Estimates, from a fitted model

# ML-estimated band gap [eV]; ML-estimated static dielectric constant; ML-estimated bulk modulus [GPa]
Zn2Lu4SiTe2S8 = 2.29, 13.3, 63
LiMgO$_{4}$P$_{0.93}$V$_{0.07}$ = 4.69, 7.2, 90
BrSeSi = 2.90, 6.1, 13
NaBiSO = 1.46, 43.3, 46
DyS$_{8}$V$_{2}$Y = 1.52, 12.5, 59
SrZr$_{3.95}$Ti$_{0.05}$As$_{6}$O$_{24}$ = 4.61, 11.0, 58
Ba$_{3}$K$_{2}$S$_{8}$Sn$_{2}$ = 2.85, 11.1, 25
YNb7O19 = 3.52, 60, 180